Rough figures, taken from calculations and perturbed at random

4H-SiC (P63mc), As_Si-Cl_C pair
functional: approximate HSE06
transition level below conduction band (+2/+1): 0.93 eV